compound  space group  case  functional  remark  result
Sn3GeO5  P21  Pt dopant on a Sn site  an ML model of the study of a defect (r²SCAN, against HSE06's band edges)  further charges may be stable  energy of formation of the defect with the Fermi energy at the gap centre, in the growth limit that favours it 2.12 eV
SnAl4Se7  Pc  Fe dopant on an Al site, in the growth that favours it most  ML-r²SCAN+rVV10 with HSE06 band edges  further charges may be stable  defect formation enthalpy with the Fermi energy at midgap 0.33 eV
InCdPS  R3m  Pt dopant on an In site  an ML model of the study of a defect (r²SCAN+rVV10, against HSE06's band edges)  further charges may be stable  energy of formation of the defect with the Fermi energy at the gap centre, in the growth limit that favours it 3.38 eV
GaIn3O6  R-3  Mg dopant on an In site, in the growth that favours it most  ML-r²SCAN with HSE06 band edges  further charges may be stable  defect formation enthalpy with the Fermi energy at midgap 1.58 eV
SnS2  P63mc  Ga dopant on a Sn site  an ML model of the study of a defect (r²SCAN+rVV10, against HSE06's band edges)  further charges may be stable  energy of formation of the defect with the Fermi energy at the gap centre, in the growth limit that favours it 1.12 eV
C10H13N3O  P-1  vacant O site, in the growth that favours it most  ML-r²SCAN with HSE06 band edges  further charges may be stable  defect formation enthalpy with the Fermi energy at midgap 1.04 eV
SrHF3  Pnma  Se dopant on a H site, in the growth that favours it most  ML-r²SCAN+rVV10 with HSE06 band edges  further charges may be stable  defect formation enthalpy with the Fermi energy at midgap 2.20 eV
Rb2PtCl6  Fm-3m  O on Cl's site, in the growth that favours it most  ML-r²SCAN+rVV10 with HSE06 band edges  further charges may be stable  defect formation enthalpy with the Fermi energy at midgap 1.76 eV